A fitted model's guesses for real and hypothetical materials.

CuZn2GaTe4 (Pc), (110) surface; ML-r²SCAN; surface energy 0.3 J/m2
monolayer GeS on In(101); ML-r2SCAN+rVV10 with HSE06 band edges (remark: this method failed a lab check); electron barrier 0.8 eV
cubic NiAl(110)/tetragonal SnO2(100) stack, coincidence cell 4; ML-r2SCAN+rVV10 (remark: this method failed a lab check); work of separation 2.1 J/m²
BSb (R3m); ML-r2SCAN and r2SCAN+rVV10; static permittivity 11
BeSO4·4H2O (#120); ML-HSE; estimated band gap 7.6 eV
silicon disulfide (SiS2) (#72), chromium incorporated on the silicon sublattice (Cr_Si); ML-r2SCAN+rVV10 with HSE06 band edges (remark: further charges may be stable); transition level above valence band (0/-1) 1.9 eV
Nb9O21(PO4) (#5), Nb_i migration, ion charge: 1, path: the easiest; ML-HSE06 on a learned potential's paths; migration barrier 2.2 eV
monoclinic Y2Si2O7(110)/cubic SiGe(110) stack; ML-r2SCAN+rVV10 (remark: this method failed a lab check); work of separation 1.0 J/m²